Estimates, from a fitted model

# ML-estimated E_g^dir [eV]; ML-estimated bulk modulus [GPa]
ZnIn2Se3.8S0.2: 1.94 38.5
Sr2Si0.8Ge0.2S4: 3.88 42.7
Y0.35Sc0.65N (yttrium scandium nitride): 1.82 200
FeV2O6 (iron vanadium oxide): 1.77 78
Cs8MnSe5 (cesium manganese selenide): 2.44 16.6
FeGe4P4: 0.97 92
FeSe4Hg2: 1.03 32.3
Ge0.23Sn0.77Se: 0.94 34.5
Zn0.97Cd0.03S (zinc cadmium sulfide): 3.62 76
IrGe3As3: 1.11 112
Fe2Se3: 0.79 34.4
Ga1.84Fe0.16O3 (gallium iron oxide): 4.19 197
Na3AsSe4: 1.84 22.9
ordered In0.5Al0.4Ga0.1As: 1.53 67
Si4P4Os: 1.88 129
Y2SiSe5: 2.08 56
ordered AgI0.6Br0.4: 2.52 27.6
Ce2MoS5 (cerium molybdenum sulfide): 1.03 78
NiBiW2O8 (nickel bismuth tungsten oxide): 2.99 128
Ce5As2S9I3: 1.76 42.2
thallous phosphate (P63): 3.39 20.1
Mg3.6Hg0.4CdTe5: 2.34 38.4
B3Si3Pt: 1.30 181
Ba3Te3WS2: 0.89 36.8
Si0.92Ge0.08C: 4.01 215
zirconium nitride fluoride (R-3m): 3.75 157
P4Ca3O13: 7.83 75
Pnma BaHoCuSe3: 2.09 50
Dy4InGaS9 (dysprosium indium gallium sulfide) (Aea2): 2.94 72
HfZnN2 (hafnium zinc nitride): 3.50 187
Al0.05Ga1.95O3: 5.20 186
K2CoS2 (potassium cobalt sulfide): 2.44 26.6